Machine-learning estimates, not calculations

alpha-quartz SiO2 (P3221), complex of S replacing an O atom and a C interstitial by estimated HSE06 (remark: shallow levels aren't counted) → thermodynamic charge transition level (0/-1) from the valence band 5.71 eV
hafnon, HfSiO4, B on Si's site next to interstitial K by estimated HSE06 (remark: shallow levels aren't counted) → transition level above valence band (0/-2) 6.76 eV
monoclinic HfO2, Te on O's site next to a vacancy of O by ML-HSE06 (remark: shallow levels aren't counted) → 0/-1 ionization level above the VBM 5.2 eV
α-Al2O3, Ca occupying one Al site paired with one Ta atom in place of a host Al atom at nearest-neighbour distance by ML-estimated HSE06 (remark: shallow levels aren't counted) → ε(0/-1) above the valence band maximum 6.32 eV
m-ZrO2, nearest-neighbour pair of interstitial N and a vacancy on the Zr sublattice by ML-predicted HSE06 (remark: shallow levels aren't counted) → transition level above valence band (-5/-6) 4.49 eV
zinc-blende CdTe, Al_Cd substitution next to a zirconium atom occupying a cadmium site by ML-estimated HSE06 (remark: shallow levels aren't counted) → ε(+3/+1) above the valence band maximum 1.16 eV
bixbyite Y2O3, substitutional P on the O sublattice next to Sn in place of one Y atom by surrogate HSE06 (remark: shallow levels aren't counted) → +4/+2 thermodynamic level (from VBM) 2.04 eV
rutile TiO2, tellurium in place of one oxygen atom paired with a vacancy on the oxygen site by ML-HSE06 (remark: shallow levels aren't counted) → location of ε(+8/+6) above the valence band edge 0.68 eV